| crystal | functional | remark | work per unit area to separate the interface without relaxation [J/m2] |
|---|---|---|---|
| crystalline Ta3RuN4 deposited on a-ZrO2, with 4.5 O/nm² at the interface | ML-DFT (r2SCAN) | a learned potential made the glass | 4.58 |
| Y3Mg deposited on a-Al2O3 | ML-DFT (r2SCAN) | a learned potential made the glass | 3.58 |
| crystalline Re deposited on a-HfO2, with 7 O/nm² at the interface | ML-DFT (r2SCAN) | a learned potential made the glass | 1.85 |
| crystalline W3Ti deposited on a-HfO2, with 4.5 O/nm² at the interface | ML-DFT (r2SCAN) | a learned potential made the glass | 3.47 |
| crystalline W3Zn deposited on a-HfO2, with 2 O/nm² at the interface | ML-DFT (r2SCAN) | a learned potential made the glass | 3.03 |
| crystalline HfC deposited on a-HfSiO4 | ML-DFT (r2SCAN) | a learned potential made the glass | 1.23 |
| crystalline AlTc deposited on a-Al2O3 | ML-DFT (r2SCAN) | a learned potential made the glass | 2.06 |
| crystalline NbZrN2 on amorphous HfO2 with 7 O/nm² between them | ML-DFT (r2SCAN) | a learned potential made the glass | 4.44 |
| crystalline IrNi deposited on a-ZrO2, with 4.5 O/nm² at the interface | ML-DFT (r2SCAN) | a learned potential made the glass | 2.04 |
| YW on amorphous HfO2 | ML-DFT (r2SCAN) | a learned potential made the glass | 3.36 |
| Au3Sr deposited on a-ZrO2, with 7 O/nm² at the interface | ML-DFT (r2SCAN) | a learned potential made the glass | 3.02 |
| WTa deposited on a-Al2O3 | ML-DFT (r2SCAN) | a learned potential made the glass | 2.93 |
| LaZn on amorphous ZrO2 | ML-DFT (r2SCAN) | a learned potential made the glass | 3.42 |
| crystalline Ti3ScN4 deposited on a-Al2O3 | ML-DFT (r2SCAN) | a learned potential made the glass | 1.25 |
| AlSb deposited on a-HfO2 | ML-DFT (r2SCAN) | a learned potential made the glass | 1.86 |
| Os3Pd deposited on a-HfSiO4 | ML-DFT (r2SCAN) | a learned potential made the glass | 0.86 |
| Ta3Sb on amorphous HfSiO4 | ML-DFT (r2SCAN) | a learned potential made the glass | 0.56 |
| PtTc deposited on a-Al2O3 | ML-DFT (r2SCAN) | a learned potential made the glass | 1.71 |
| crystalline Nb3AlN4 deposited on a-Al2O3, with 7 O/nm² at the interface | ML-DFT (r2SCAN) | a learned potential made the glass | 4.12 |
| AuAg on amorphous SiO2 | ML-DFT (r2SCAN) | a learned potential made the glass | 0.18 |
| crystalline IrPd on amorphous HfO2 | ML-DFT (r2SCAN) | a learned potential made the glass | 1.33 |
| crystalline Mo3NbZn4 deposited on a-HfO2, with 7 O/nm² at the interface | ML-DFT (r2SCAN) | a learned potential made the glass | 2.98 |
| crystalline V3TaN4 deposited on a-HfO2 | ML-DFT (r2SCAN) | a learned potential made the glass | 1.95 |
| crystalline Ta3TiN4 deposited on a-ZrO2, with 7 O/nm² at the interface | ML-DFT (r2SCAN) | a learned potential made the glass | 4.66 |
| crystalline WN deposited on a-ZrO2, with 7 O/nm² at the interface | ML-DFT (r2SCAN) | a learned potential made the glass | 4.17 |
| SiMg on amorphous Al2O3 | ML-DFT (r2SCAN) | a learned potential made the glass | 1.94 |
| crystalline NbAlC2 deposited on a-Al2O3 | ML-DFT (r2SCAN) | a learned potential made the glass | 2.40 |
| BeTi deposited on a-HfO2 | ML-DFT (r2SCAN) | a learned potential made the glass | 3.90 |
| crystalline Au3Mo deposited on a-SiO2 | ML-DFT (r2SCAN) | a learned potential made the glass | 0.37 |
| TiPd deposited on a-SiO2 | ML-DFT (r2SCAN) | a learned potential made the glass | 1.63 |
| crystalline IrMo on amorphous Al2O3 | ML-DFT (r2SCAN) | a learned potential made the glass | 2.37 |
| Ru3Sb deposited on a-SiO2 | ML-DFT (r2SCAN) | a learned potential made the glass | 0.09 |